Properties predicted by machine learning for possibly hypothetical materials:

Ag2LuAlSe4 in I-4 by ML-r²SCAN+rVV10 → Θ_D from the first moment of the phonon DOS 273 K